# Predictions of a model fitted to DFT for possibly hypothetical materials

We ran ML-r2SCAN on the (100) surface plane of SrPd3O4 in Pm-3n, no. 223 and found that its average surface stress (fxx + fyy)/2 (positive in tension) is 1.19 N/m.